Surrogate-model predictions (not first-principles results):

When Pt₆Ni₂₁Fe₃VNb (No. 156) is calculated with ML-r²SCAN, the smallest principal Drude plasma energy ħω_p is 2.24 eV.
When SnCrSc₅PS₇ (No. 71) is calculated with ML-r²SCAN+rVV10, the lowest plasmon excitation energy is 18.4 eV.
When cubic SrZrO₃(110) on AgGaS₂(101) is calculated with ML-r²SCAN+rVV10 with HSE06 band edges, the conduction band lineup (film measured from the substrate) is 0.82 eV.
We ran ML-r²SCAN with HSE06 band edges on ReO₃/ZnSe(001) (remark: this method failed a lab check) and found that its hole injection barrier is 0.51 eV.
We ran ML-r²SCAN on SrHf₃Al₁₂Ge₉Pd₁₈ (No. 1) and found that its heat of formation with spin-orbit effects included is -0.67 eV/atom.
We ran ML-r²SCAN on Ba2Au4SbAs3 (P-4m2) and found that its density of states at the Fermi level is 0.360 per eV per atom.
We ran ML-r²SCAN on AlAuTeSe (No. 9) (T = 300 K) and found that its κ_ph is 0.89 W/(m K).
When H₂₁PdC₁₁I₄N₅ (No. 14) is calculated with ML-r²SCAN+rVV10 shifted to the HSE06 gap, the long-wavelength Δn is 0.34.
We ran ML-r²SCAN+U on MoGdMg₂O₆ (No. 12) and found that its band gap pressure coefficient is -4 meV/GPa.
When ordered Al₀.₁₂₅In₂Ga₀.₈₇₅Au₂ (No. 147) is calculated with ML-r²SCAN, the absorption cross section per unit volume of a small sphere in water from 700 to 1350 nm is 2.53 μm²/μm³.
We ran ML-r²SCAN on Fe₃Ti₂Sc (No. 26) and found that its density of states at the Fermi level is 0.69 per eV per atom.
We ran ML-r²SCAN on Mg3Sc18Ga8Fe3Rh2 (P4mm) and found that its lowest plasmon excitation energy is 13.8 eV.
We ran ML-r²SCAN shifted to the HSE06 gap on Sr₃GeO (No. 62) and found that its static refractive index n(0) is 3.33.
We ran ML-r²SCAN on a (110)-oriented surface of AgSi₂ (No. 64) and found that its direction-averaged surface stress (tensile positive) is 0.78 N/m.
When NpSr₃Rb₂O₆ (No. 12) is calculated with ML-r²SCAN + SOC, the electronic band gap at the r2SCAN+SOC level is 1.51 eV.
When Al₃Ga₂Ba₅Ge (No. 187) is calculated with ML-r²SCAN, the elastic constant C11 is 66 GPa.